Estimates, from a fitted model

For each compound: ML-estimated C11 [GPa]; ML-estimated atomic volume [Å³]; ML-estimated bulk modulus [gigapascals]; ML-estimated melting temperature [kelvins]; ML-estimated room-temperature thermal conductivity [W/(m K)]
Se<sub>0.15</sub>Te<sub>0.85</sub> = 32 33 19.6 674 1.3
MoN2 = 490 9.7 333 1893 56
In<sub>9</sub>Te<sub>6</sub>As<sub>5</sub> = 64 31 37.1 1027 1.9
cubic magnesium dioxide = 280 9.5 152 1712 14
Ge<sub>0.06</sub>Ru<sub>0.94</sub> = 510 13.7 313 2252 48
Ce<sub>0.9</sub>Ho<sub>0.1</sub> = 30 33 22.0 865 7.6
Pb<sub>3</sub>NiTa<sub>2</sub>O<sub>9</sub> = 180 13.2 121 1670 1.6
Rb4MnSe3 = 29 37 19.2 1096 1.2
K<sub>2</sub>BaY<sub>2</sub>BrF<sub>9</sub> = 100 16.8 52 1186 1.3
SrBrN = 69 24 36.4 1008 1.9
Al<sub>3</sub>Ag<sub>5</sub>Pd<sub>2</sub> = 180 15.7 121 1193 71
Re<sub>0.64</sub>Os<sub>0.36</sub> = 666 14.3 384 3165 52
Mn3Sn7 = 100 21 60 864 10
Mn<sub>0.98</sub>Mg<sub>0.01</sub>Ca<sub>0.009</sub>Zn<sub>0.001</sub>CO<sub>3</sub> = 220 10.3 111 1308 4.0
Sr0.02La0.98Sb12Ru4 = 180 24 98 1432 2.3
Fe<sub>0.33</sub>Ni<sub>0.67</sub> = 240 11.3 179 1665 130
B<sub>2</sub>AsPt<sub>2</sub>C = 330 11.9 200 1364 18
Ce<sub>6.1</sub>Nb<sub>3</sub>Te<sub>0.9</sub> = 67 28 47.0 1234 1.5
Ni<sub>0.74</sub>Cu<sub>0.009</sub>Pd<sub>0.171</sub>Mg<sub>0.08</sub>Al<sub>1.99</sub>O<sub>4</sub> = 300 9.5 207 1995 7.2
Cr0.87Fe0.13 = 340 12.0 188 1788 12
BaBrCl (barium chlorobromide) = 55 31 31.6 1115 1.0
K<sub>3</sub>LiCr<sub>2</sub>O<sub>8</sub> = 52 15.7 29.5 989 1.8
PbMg<sub>0.47</sub>Nb<sub>0.53</sub>O<sub>3</sub> = 170 13.0 115 1598 1.6
CeSn (P213) = 100 31 57 1729 1.9